Estimates, from a fitted model

compound | ML-estimated elastic constant C44 [GPa]
YNi2N2C (I4/mmm) | 67
NdNiPd (#189) | 39.0
La1.41Sr0.59CuO4 | 64
Ni2CoGa | 121
TlPO3 (#221) | 13.9
Hf0.05Zr0.95C | 162
Ta0.23Ir0.77 | 264
Zr0.6Ti0.4B1.97 | 253
Fe0.05Au0.95 | 38.5
Mo3Sb6.29Te0.71 | 69
In4SnNi2S10 | 24.6
Eu3Hf4Ni4 | 27.6
TaPdW | 91
O13Ba | 4.96
Al0.8Co5.8144Si0.5056W0.88 | 111
Yb0.45Ca0.55 (Fm-3m) | 16.3
Al0.59Ga0.41P | 57
FeAu3F12 | 14.2
Al1.1Pt2.9 | 112
Pt3Rh | 101
Nb0.35Mo0.65 | 66
Ga0.08Al0.72Co6.32W0.88 | 156
Sn0.99Ge0.01As3 | 28.9
Mn0.2H2Mg0.8O2 (P-3m1) | 29.9
Mo0.95Ta0.05 | 111
PrAg3F6 | 10.5
TmP | 49.7
CaV2 | 23.3
I0.02Br0.98 | 5.5
Al5SiP2 | 39.5
InNbV (#229) | 85
Cs3I2Cl | 7.5